| compound | symmetry | system | method | result |
|---|---|---|---|---|
| (100) tetragonal B2 Mo1 Nb2 surface | P4/mbm, no. 127 | - | ML-RPBE | E_ads of OH (RPBE) -1.7 eV |
| (10-1) monoclinic Ag3 Al1 Ge4 Pt1 Ti3 surface | Pm, no. 6 | - | ML-RPBE | C adsorption energy (RPBE) 2.4 eV |
| Hf5ZnIn4 | P4/mmm | (103) surface | ML-RPBE | E_ads of NH2 (RPBE) -1.2 eV |
| (10-10) hexagonal Ca1 Cu3 Ge2 surface | P6/mmm, no. 191 | - | ML-r2SCAN meta-GGA | r²SCAN adsorption energy of H -0.4 eV |
| (130) orthorhombic Ca1 Co5 Si3 surface | Cmcm, no. 63 | - | ML-RPBE | H adsorption energy (RPBE) -0.7 eV |
| (010) monoclinic Na2 Se1 Sn1 Te3 Zn1 surface | Cm, no. 8 | - | an ML model of the study of adsorption in HSE06 (starting from r²SCAN+rVV10's structures) | adsorption energy E_ads of O at the HSE06 level 1.4 eV |
| BaPd3Sn2 | C2/m | (100) surface | ML-r2SCAN meta-GGA | r²SCAN adsorption energy of H -0.3 eV |
| (331) cubic B2 Ru5 Sn1 surface | Fm-3m, no. 225 | - | an ML model of the study of adsorption in HSE06 (starting from r²SCAN's structures) | ΔE_ads(OH) at the HSE06 level -0.4 eV |
| (100) orthorhombic Al3 Pd7 Rh7 Th7 Ti4 surface | Pmc21, no. 26 | - | ML-RPBE | E_ads of CO (RPBE) -1.5 eV |
| ZrVAl | P4/nmm | (001) surface | ML-RPBE | C adsorption energy (RPBE) 1.2 eV |
| (10-1) monoclinic Cd1 Nb2 O6 surface | C2/m, no. 12 | - | ML-RPBE | O adsorption energy (RPBE) 3.2 eV |
| Sr9Cu4 | P321 | (10-10) surface | ML-RPBE | H adsorption energy (RPBE) -0.5 eV |
| TaWSi | P-62m | (20-21) surface | ML-r2SCAN meta-GGA | r²SCAN adsorption energy of H -1.2 eV |
| Fe6NSi | P4/mmm | (001) surface | ML-RPBE | H adsorption energy (RPBE) -0.3 eV |
| Zr16In4SiSn3N8 | P-3m1 | (0001) surface | ML-RPBE | C adsorption energy (RPBE) 3.4 eV |
| LuTi2Ga4 | I4/mmm | (101) surface | ML-r2SCAN meta-GGA | r²SCAN adsorption energy of Cl -1.9 eV |
| SrCa2Zr4BiN4 | P1 | (010) surface | ML-BEEF-vdW, on RPBE's structures | E_ads of CO (BEEF-vdW) -1.6 eV |
| (1-10) triclinic Ba4 O13 Pd3 Zr5 surface | P1, no. 1 | - | ML-r2SCAN meta-GGA | r²SCAN adsorption energy of H -0.7 eV |
| (10-10) trigonal Nb4 Rh1 Ta1 W4 surface | P3m1, no. 156 | - | ML-RPBE | O adsorption energy (RPBE) -2.2 eV |
| (100) tetragonal Fe5 Ge2 N1 surface | I4/mcm, no. 140 | - | ML-RPBE | H adsorption energy (RPBE) -0.3 eV |
| Co2Mo | I4/mmm | (101) surface | ML-RPBE | N adsorption energy (RPBE) -1.1 eV |
| (10-10) hexagonal Ta3 W1 surface | P63/mmc, no. 194 | - | an ML model of the study of adsorption in HSE06 (starting from r²SCAN's structures) | adsorption energy E_ads of S at the HSE06 level -3.5 eV |
| (103) tetragonal Ni4 Si1 Zn3 surface | P4/mmm, no. 123 | - | ML-RPBE | N adsorption energy (RPBE) 0.4 eV |
| Li14ZnCd7SbCl35 | P1 | (010) surface | an ML model of the study of adsorption in HSE06+D4 (starting from r²SCAN+rVV10's structures) | energy of adsorption of CO from the D4-corrected HSE06 hybrid functional -0.4 eV |
| (001) orthorhombic As1 Mg1 Sb3 Sn1 Sr3 surface | Pnma, no. 62 | - | an ML model of the study of adsorption in HSE06 (starting from r²SCAN's structures) | adsorption energy E_ads of S at the HSE06 level -0.7 eV |
| (0001) hexagonal Hf5 Si3 surface | P63/mcm, no. 193 | - | ML-BEEF-vdW, on RPBE's structures | BEEF-vdW hydrogen adsorption energy E_ads -1.4 eV |
| (110) orthorhombic As3 Ir1 Mn3 Ru2 surface | Amm2, no. 38 | - | an ML model of the study of adsorption in HSE06 (starting from r²SCAN's structures) | ΔE_ads(OH) at the HSE06 level -0.3 eV |
| (100) tetragonal Ho1 O4 P1 surface | I41/amd, no. 141 | - | ML-RPBE | E_ads of OH (RPBE) 2.0 eV |
| (10-12) hexagonal C4 Ge4 Mo2 Nb2 Pt1 Ta1 surface | P63/mmc, no. 194 | - | ML-BEEF-vdW, on RPBE's structures | BEEF-vdW sulfur adsorption energy E_ads -1.8 eV |
| (001) tetragonal Al1 Mg1 Re1 surface | P4/nmm, no. 129 | - | ML-RPBE | O adsorption energy (RPBE) -1.5 eV |
| (100) orthorhombic B3 O6 Ti1 surface | Pnma, no. 62 | - | an ML model of the study of adsorption in HSE06+D4 (starting from r²SCAN's structures) | energy of adsorption of hydrogen from D4-corrected HSE06 0.1 eV |
| (010) orthorhombic Co1 Sn6 Y2 surface | Cmmm, no. 65 | - | ML-RPBE | H adsorption energy (RPBE) 0.0 eV |